Surrogate-model predictions

Q: What does ML-estimated HSE06 hybrid DFT give for Cr migration by the vacancy mechanism in Si [Fd-3m] (diamond-cubic, on Si's site, paired with a vacancy of Si, charge -1)?
A: The migration barrier is 1.5 eV.

Task: estimate the surrogate r2SCAN meta-GGA result for Sᵢ migration in rutile stannic oxide (charge state 0).
Answer: migration barrier 0.74 eV

Task: estimate the estimated r2SCAN meta-GGA result for Si migration by the vacancy mechanism in ZnSe [F-43m] (zinc-blende, on Zn's site, paired with a vacancy of Zn, charge 0).
Answer: migration barrier 1.95 eV

Task: estimate the ML-predicted HSE06 hybrid DFT result for vacancy-assisted diffusion of substitutional Se on O sites in α-quartz silicon dioxide (charge state +2).
Answer: migration barrier 3.92 eV

Task: estimate the surrogate r2SCAN meta-GGA result for vacancy-assisted diffusion of substitutional As on O sites in monoclinic zirconium dioxide (charge state +1).
Answer: migration barrier 2.54 eV

Q: What does ML-HSE06 hybrid DFT give for Mnᵢ migration in cadmium telluride (charge state +2)?
A: The migration barrier is 0.59 eV.

Q: What does ML-r2SCAN meta-GGA give for Pdᵢ migration in diamond-cubic carbon (charge state +2)?
A: The migration barrier is 2.14 eV.

Task: estimate the estimated HSE06 hybrid DFT result for vacancy-assisted diffusion of substitutional Ga on P sites in indium(III) phosphide (charge state +3).
Answer: migration barrier 2.14 eV

Task: estimate the ML-estimated HSE06 hybrid DFT result for vacancy-assisted diffusion of substitutional P on O sites in wurtzite beryllia (charge state +1).
Answer: migration barrier 3.01 eV

Task: estimate the surrogate r2SCAN meta-GGA result for vacancy-assisted diffusion of substitutional Cu on C sites in rock-salt tantalum monocarbide.
Answer: migration barrier 3.89 eV

Task: estimate the ML-predicted HSE06 hybrid DFT result for vanadium migration by the interstitial mechanism in SiC [P63mc] (4H, charge 0).
Answer: migration barrier 2.85 eV

Q: What does surrogate r2SCAN meta-GGA give for vacancy-assisted diffusion of substitutional Se on N sites in zinc-blende boron nitride (charge state 0)?
A: The migration barrier is 7.64 eV.